Machine-learning estimates, not calculations

HfO2 (Pca21), Mo_Hf substitution next to Si replacing an O atom
functional: ML-predicted HSE06
binding energy associated with Mo_Hf(0) + Si_O(-1) → Mo_Hf–Si_O(-1): 1.74 eV

3C-SiC, O on C's site next to Te on C's site
functional: ML-estimated HSE06
binding energy for all-neutral constituents: 1.25 eV

Al2O3 (C2/m), Cu(i) in charge state +2, θ-phase
functional: surrogate HSE06
migration energy: 0.33 eV